Machine-learning estimates, not calculations

Within surrogate HSE06, Mg on B's site next to a vacancy of N in h-BN (remark: shallow levels aren't counted) is found to have a ε(0/-1) referenced to the valence band edge of 4.35 eV.
Within estimated HSE06, the As_In-Sn_In pair in ZB InP is found to have a binding energy of the neutral pair of 0.14 eV.
Within ML-estimated HSE06, the As_Hf substitutional defect next to Zr substituting for Hf in polar orthorhombic HfO2 is found to have a binding energy (positive if they attract) (As_Hf(+1) + Zr_Hf(0) → As_Hf–Zr_Hf(+1)) of 0.05 eV.
A nearest-neighbor pair of a Ge_Si substitution and aluminum replacing a carbon atom in 4H-SiC was studied in ML-HSE06 (remark: shallow levels aren't counted), where its position of the +1/0 level above the VBM equals 0.85 eV.
Within ML-estimated HSE06, an extra, interstitial Na atom beside an extra, interstitial F atom in rutile GeO2 is found to have a stabilization energy of the pair in F_i(-1) + Na_i(+1) → F_i–Na_i(0) of 0.82 eV.
The nearest-neighbour configuration of one Ta atom in place of a host Hf atom and Ti occupying one Hf site in Hf0.5Zr0.5O2 in hafnia's polar orthorhombic form, with Hf and Zr in alternate (001) planes was studied in surrogate HSE06, where its binding energy for Ta_Hf(-1) + Ti_Hf(-1) → Ta_Hf–Ti_Hf(-2) equals 0.09 eV.
The Al_Ti-Be_Ti pair in rutile TiO2 was studied in surrogate HSE06 (remark: shallow levels aren't counted), where its distance of the -1/-3 level below the conduction band equals 2.51 eV.
Within ML-predicted HSE06, Hf substituting for Al with Ta substituting for Al as its nearest neighbour in w-AlN (remark: shallow levels aren't counted) is found to have an energy of the +3/+2 transition above the valence band top of 2.77 eV.
The nearest-neighbour pair of the O vacancy and substitutional Se on the O site in bixbyite In2O3 (Ia-3) was studied in ML-predicted HSE06, where its binding energy of the pair in charge state +6 equals -1.74 eV.
One Se atom in place of a host O atom adjacent to the N-on-O substitution in alpha-Al2O3 (R-3c) was studied in ML-HSE06 (remark: shallow levels aren't counted), where its +1/0 thermodynamic level (from VBM) equals 2.74 eV.
Cl on O's site next to La on Sr's site in tetragonal SrTiO3 (I4/mcm) was studied in ML-HSE06, where its binding energy for E_F pinned at mid-gap equals -0.23 eV.
Within ML-estimated HSE06, Cl on O's site next to La on Si's site in sinoite (Si2N2O) (remark: shallow levels aren't counted) is found to have a +2/+1 level relative to the VBM of 0.38 eV.